Predictions of a model fitted to DFT (not first-principles results)

formula & symmetry & theory & remark & result \\
\hline
junction between Ba₀.₅Sr₀.₅Hf₀.₂₅Sn₀.₇₅O₃ and Sr₀.₅Pb₀.₅Zr₀.₅Ge₀.₅O₃ grown on YInO₃(001) & - & an ML model of a dielectric-dependent hybrid with spin–orbit coupling & this method failed a lab check & valence-band offset (first layer minus the second layer) -1.35 eV \\
Al₂Mg₂Se₄S & P3̄m1 & ML-r²SCAN and r²SCAN+rVV10 & - & ε(0) 9.8 \\